Properties predicted by machine learning (not calculations)

We ran an ML model of the study of adsorption in HSE06+D4 (starting from r²SCAN's structures) on the (0 1 1) HfGaO surface (P2_1/c, No. 14) and found that its adsorption energy ΔE_H calculated with HSE06+D4 is -0.6 eV.